Machine-learning estimates, not calculations

| Crystal | Method | Work of separation [J/m2] |
|---|---|---|
| Fd-3m SrPd2(100) on Cmcm VB(010) | ML-r2SCAN+rVV10 | 3.13 |